Estimated by a model fitted to DFT

P6/mmm ScB2(11-20) on Cmcm HfGe2(010) by surrogate r²SCAN+rVV10 => work of separation 3.11 J/m²
tetragonal Na2HgO2(001) on an orthorhombic Sr2Si(100) substrate by surrogate r²SCAN+rVV10 => work of separation 0.8 J/m²
orthorhombic PdP2O6(010) on a cubic SrCl2(110) substrate by surrogate r²SCAN+rVV10 => work of separation 0.26 J/m²
hexagonal Y5Ge3(10-10) on a hexagonal BaAgSb(0001) substrate by surrogate r²SCAN+rVV10 (remark: this method failed a lab check: work of separation) => work of separation 1.09 J/m²
cubic Laves phase ZrW2(111) on a hexagonal Ti(0001) substrate by surrogate r²SCAN+rVV10 => work of separation 5.68 J/m²
MAX-phase Ti2AlN(10-10) on a tetragonal CoPt(001) substrate by surrogate r²SCAN+rVV10 => work of separation 3.13 J/m²
Pm-3m KTaO3(100) on P-4m2 Ga2AsP(001) [zincblende (100)] by surrogate r²SCAN+rVV10 => work of separation 0.97 J/m²
cubic LaPd3(111) on a cubic RuAl(100) substrate by surrogate r²SCAN+rVV10 => work of separation 3.46 J/m²
cubic BaSnO3(100) on an orthorhombic LaOS(111) substrate by surrogate r²SCAN+rVV10 => work of separation 1.67 J/m²
cubic MgAu(100) on a tetragonal BaHI(001) substrate by surrogate r²SCAN+rVV10 (remark: this method failed a lab check: work of separation) => work of separation 0.42 J/m²
cubic MgSe(100) on a cubic CaTe(100) substrate by surrogate r²SCAN+rVV10 => work of separation 0.36 J/m²
rhombohedral KLaO2(10-14) on a cubic CdSe(110) substrate by surrogate r²SCAN+rVV10 => work of separation 0.56 J/m²
tetragonal ZnF2(101) on an orthorhombic Si2N2O(100) substrate by surrogate r²SCAN+rVV10 => work of separation 2.71 J/m²
tetragonal Zr2Ni(211) on an α-Al(100) substrate by surrogate r²SCAN+rVV10 => work of separation 3.74 J/m²
MoSi2-type TaNi2(112) on a zircon-type HfSiO4(110) substrate by surrogate r²SCAN+rVV10 (remark: this method failed a lab check: work of separation) => work of separation 1.29 J/m²
I4/mmm In(101) on Im-3m V(100) by surrogate r²SCAN+rVV10 => work of separation 2.88 J/m²